{"formula": "MgO(100) covered by MgB₉N(0001), fit 2", "xc": "ML-r²SCAN+rVV10", "remark": "this method failed a lab check", "work of separation [J/m²]": 0.84}
{"formula": "Y₄Ga₂O", "sg": "I4/mmm", "xc": "ML-r²SCAN+rVV10", "estimated band gap [eV]": 0.00}
{"formula": "amorphous Co82Al18 oxide", "xc": "ML-r²SCAN+rVV10", "remark": "a learned potential made the glass", "Young's modulus [GPa]": 119}
{"formula": "Ca₃Cr₂O₇", "sg": "P4/nmm", "case": "Ca_Cr + Cr_Ca antisite pair, charge: 0", "xc": "ML-r²SCAN+U", "energy to exchange two nearby atoms [eV]": 2.94}
{"formula": "Al₀.₀₆₂₅Ga₀.₉₃₇₅As₀.₅P₀.₃₇₅Sb₀.₁₂₅/In₀.₇₅Al₀.₂₅P heterojunction (substrate: AlAs₀.₃₇₅Sb₀.₆₂₅(001))", "xc": "ML-HSE06+SOC", "remark": "this method failed a lab check", "hole barrier from the first layer into the second [eV]": 0.63}
{"formula": "Ba₂Y₂S₅", "sg": "Pbam", "xc": "ML-DFT (r2SCAN)", "estimated band gap [eV]": 2.07}
{"formula": "amorphous Ga₄P₁₇Se₇₉", "xc": "an ML model of a learned potential", "density [g/cm³]": 4.03}
{"formula": "Al₂Tl₃Bi₉O₂₁", "sg": "P-1", "xc": "ML-DFT (r2SCAN)", "formation energy [eV per atom]": -1.43}
{"formula": "AgMg(110)/LiCl(110) (rock salt type)", "xc": "ML-r²SCAN+rVV10", "remark": "this method failed a lab check", "work of separation [J/m²]": 0.43}
{"formula": "HfTi₄Ag₅", "sg": "P4/mmm", "xc": "ML-DFT (r2SCAN)", "estimated band gap [eV]": 0.00}
{"formula": "orthorhombic Mo₂C", "case": "neutral carbon vacancy (VC), C-rich", "xc": "ML-r²SCAN+rVV10", "formation energy [eV]": 1.06}
{"formula": "TaPd2 on CdSe(0001)", "xc": "ML-r²SCAN with HSE06 band edges", "remark": "this method failed a lab check", "electron barrier [eV]": -0.29}
{"formula": "β-In₀.₂₅Ga₁.₇₅O₃/β-Al₁.₂₅Ga₀.₇₅O₃ heterojunction (substrate: β-Al₀.₇₅Ga₁.₂₅O₃(−201))", "xc": "an ML model of a dielectric-dependent hybrid+SOC", "remark": "this method failed a lab check", "hole barrier from the first layer into the second [eV]": 0.50}
{"formula": "Be₃C₁₃N₁₅", "sg": "R3m", "xc": "ML-DFT (r2SCAN)", "bulk modulus [GPa]": 43.9}
{"formula": "PbSnO₃/Sr₀.₅Pb₀.₅ZrO₃ heterojunction (substrate: Ba₀.₅Pb₀.₅ZrO₃(001))", "xc": "an ML model of a dielectric-dependent hybrid+SOC", "remark": "this method failed a lab check", "hole barrier from the first layer into the second [eV]": -0.23}
{"formula": "Na₂BeGeBr₆", "sg": "R3m", "xc": "ML-r²SCAN+rVV10", "electron effective mass [electron masses]": 0.80}